These calculated values have been blurred a little, so none is exact.

With the approximate r2SCAN+rVV10 with HSE06 band edges functional, the band offset CBM(top layer) − CBM(bottom layer) for PtSSe on Mo0.25W0.75Te2 works out to about -0.3 eV.
For a sulfur–vacancy defect pair (SN–VN) in cubic BN (remark: S_N–v_N can rearrange into a lower defect), approximate HSE06 hybrid DFT gives the double donor level (2+/+) below E_c as 2.79 eV.
We report the approximate HSE06 hybrid DFT migration barrier E_m in the [1 2 1̄] direction for Ni migration by the interstitial mechanism in LaAlO3 (R-3c, rhombohedral, charge +2) (remark: At the highest saddle the closed shell isn't the lowest electronic state; If the spin changes on the way, to 2 unpaired electrons, the barrier in r2SCAN could be as low as 2.36 eV; If the spin changes on the way, to 2 unpaired electrons, the barrier in HSE06 could be as low as 2.08 eV) as 3.0 eV.
Going by approximate r2SCAN+rVV10 with HSE06 band edges, the band offset CBM(top layer) − CBM(bottom layer) for BiOCl on Mo0.25W0.75S2 should be -1.50 eV.
For Si in place of Al or Ga at the interface of Al0.5Ga0.5As on GaAs(001) (1.56×10¹⁴ per cm²), the interfacial segregation energy relative to bulk Al₀.₅Ga₀.₅As expected from approximate HSE06 hybrid DFT is about 0.0 eV.
The value we adopt for the approximate r2SCAN meta-GGA highest saddle-point energy for solute jumps of migration of the Mg_Ta–V_Ta pair in CTa (Fm3̄m, no. 225, rock-salt) (remark: The lowest form has the vacancy as far from the guest as the definition allows, so they may repel, and be kept together only by the definition) is about 2.9 eV.
In the approximate HSE06 hybrid DFT description of Gaᵢ diffusion in F₃Y (Pnma, no. 62, orthorhombic, +1 charge state), the migration barrier E_m in the [0 1 0] direction is 0.39 eV.
For F on O's site next to N on O's site in rutile SnO2 (P42/mnm), the approximate r2SCAN meta-GGA lowest total energy found for defects 4.76 Å apart minus that of the nearest pair in the 0 charge state is 0.37 eV.
Checked the approximate HSE06 + SOC band offset VBM(first layer) − VBM(second layer) for the In₀.₅₆₂₅Ga₀.₄₃₇₅As₀.₀₆₂₅P₀.₉₃₇₅/InGaAs (62.5% In) heterojunction, (001) orientation, at the in-plane lattice constant of InP and got -0.3 eV.
If you need the band offset VBM(film) − VBM(substrate) for rhombohedral CrBr₃(0001) with an orthorhombic PdF₄(110) overlayer, approximate r2SCAN+rVV10 with HSE06 band edges gives -0.80 eV.
The table lists the approximate HSE06 hybrid DFT pairing energy (neutral pair from neutral constituents, positive means attraction) for a nitrogen–yttrium defect pair (NO–YHf) in HfO₂ (Pca2₁, no. 29) as 0.88 eV.
The table lists the approximate HSE06 + SOC band offset CBM(second layer) − CBM(first layer) for the InP/GaAsSb (56.25% Sb) heterojunction, (001) orientation, at the in-plane lattice constant of InP as about -0.3 eV.
With exchange and correlation described by approximate r2SCAN meta-GGA, the interfacial segregation energy relative to bulk Si₀.₅Ge₀.₅ for In_Ge or In_Si at the Si₀.₅Ge₀.₅/Ge(001) heterointerface (1.55×10¹⁴ per cm²) (remark: the alloy is an ordered stand-in) is about -0.22 eV.
For Sb substituting for As at the Al₀.₅Ga₀.₅As/GaAs(001) heterointerface (1.56×10¹⁴ per cm²), the interfacial segregation energy relative to bulk GaAs expected from approximate r2SCAN meta-GGA is 0.05 eV.
Approximate r2SCAN meta-GGA metastable donor level (+/0) above E_v for a pair made of substitutional fluorine on the carbon site and substitutional vanadium on the silicon site in 4H-CSi: 1.37 eV.
Checked the approximate r2SCAN+rVV10 with HSE06 band edges band offset CBM(top layer) − CBM(bottom layer) for a bilayer with MoTeSe on top of HfSe₂ and got about 0.32 eV.
The approximate r2SCAN (VASP, relaxed, spin orbit: False) change in electron Schottky barrier height for Sb for Si in the film (site 1, with 2 Ti and 2 Si as neighbours) at a contact of amorphous Ti0.50Si0.50 on Si, sample 12 is -0.14 eV.
